Estimates from a network trained on simulations for real and hypothetical materials.

SiYON glass (31.1 at.% Si, 4.2 at.% Y, 56.9 at.% O and 7.8 at.% N)
functional: an ML model of a learned potential
ρ: 2.66 g/cm^3

Se-Sb glass (16 at.% Sb, balance Se)
functional: an ML model of a learned potential
ρ: 4.61 g/cm^3

amorphous Sb80Ag11Mg9 oxide
functional: an ML model of a learned potential
ρ: 4.44 g/cm^3

amorphous Si92Ti8 oxynitride with 5% N
functional: an ML model of a learned potential
ρ: 2.26 g/cm^3

silicon indium tantalum oxide glass (Si0.76In0.22Ta0.02O1.9)
functional: an ML model of a learned potential
ρ: 2.84 g/cm^3

S-Se-Ge glass (37 at.% Se and 20 at.% Ge, balance S)
functional: an ML model of a learned potential
ρ: 3.06 g/cm^3

tantalum aluminum yttrium oxide glass (Al/(Ta+Al+Y) = 0.33, Y/(Ta+Al+Y) = 0.2)
functional: an ML model of a learned potential
ρ: 5.92 g/cm^3

S-Ge-Si-Se glass (36 at.% Ge, 18 at.% Si and 6 at.% Se, balance S)
functional: an ML model of a learned potential
ρ: 2.95 g/cm^3

SiLaON glass (33 at.% Si, 4.1 at.% La, 44.7 at.% O and 18.3 at.% N)
functional: an ML model of a learned potential
ρ: 3.02 g/cm^3

amorphous Al45Si35Y20 oxide
functional: an ML model of a learned potential
ρ: 3.15 g/cm^3

Sb-Se-As glass (27 at.% Se and 21 at.% As, balance Sb)
functional: an ML model of a learned potential
ρ: 5.58 g/cm^3

Se-As-Si glass (15 at.% As and 3 at.% Si, balance Se)
functional: an ML model of a learned potential
ρ: 4.05 g/cm^3

Se-Ge-Te-Si-Sb glass (25 at.% Ge, 18 at.% Te, 10 at.% Si and 6 at.% Sb, balance Se)
functional: an ML model of a learned potential
ρ: 4.46 g/cm^3

SiYLaON glass (27.2 at.% Si, 4.6 at.% Y, 3.9 at.% La, 58.5 at.% O and 5.8 at.% N)
functional: an ML model of a learned potential
ρ: 3.18 g/cm^3

S-Sb-Ge glass (27 at.% Sb and 14 at.% Ge, balance S)
functional: an ML model of a learned potential
ρ: 3.61 g/cm^3

Te-Ge-Si glass (25 at.% Ge and 3 at.% Si, balance Te)
functional: an ML model of a learned potential
ρ: 5.22 g/cm^3

S-Se-Ge-Si glass (31 at.% Se, 22 at.% Ge and 7 at.% Si, balance S)
functional: an ML model of a learned potential
ρ: 2.83 g/cm^3

Ge-S-Se-As glass (26 at.% S, 15 at.% Se and 5 at.% As, balance Ge)
functional: an ML model of a learned potential
ρ: 4.16 g/cm^3

SiTiON glass (32.7 at.% Si, 3.2 at.% Ti, 48.7 at.% O and 15.4 at.% N)
functional: an ML model of a learned potential
ρ: 2.52 g/cm^3

silicon titanium aluminum oxide glass (Si0.84Ti0.09Al0.07O1.965)
functional: an ML model of a learned potential
ρ: 2.22 g/cm^3

SiAlTiON glass (24.2 at.% Si, 10.6 at.% Al, 3 at.% Ti, 46 at.% O and 16.2 at.% N)
functional: an ML model of a learned potential
ρ: 2.67 g/cm^3

amorphous Ge43As6Se51
functional: an ML model of a learned potential
ρ: 4.57 g/cm^3

Se-Ga-S-Sb glass (32 at.% Ga, 23 at.% S and 8 at.% Sb, balance Se)
functional: an ML model of a learned potential
ρ: 4.33 g/cm^3

amorphous Sb43Sc36Al21 oxide
functional: an ML model of a learned potential
ρ: 4.15 g/cm^3